Estimates, from a fitted model

# ML-estimated fundamental gap [eV]; ML-estimated microhardness [gigapascals]; ML-estimated dielectric constant
iridium tin oxide Ir$_{0.5}$Sn$_{0.5}$O$_2$: 1.31 14.2 14.3
Fe2CdSnTe4: 0.67 1.48 22.2
MgK$_2$Sb$_2$S$_6$: 2.07 1.06 14.2
Ag2.95P0.75Sb0.25Se4: 1.47 1.19 11.7
cadmium hafnium selenide CdHfSe$_3$: 1.40 1.81 25.1
SnKAsSe$_5$: 1.60 0.99 15.1
europium gallium copper sulfide EuGaCuS$_3$: 2.22 2.66 10.9
neodymium aluminum oxide Nd$_3$Al$_5$O$_{12}$: 5.88 15.1 11.7